| Crystal | Method | Remark | Work of separation [J/m^2] |
|---|---|---|---|
| GaAs (110) [F-43m] deposited on CaWO4 (112) [I41/a], coincidence cell 2 | ML-r2SCAN+rVV10 | this method failed a lab check | 0.6 |
| NbN (100) [Fm-3m] deposited on BaNbO3 (100) [Pm-3m] | ML-r2SCAN+rVV10 | this method failed a lab check | 2.2 |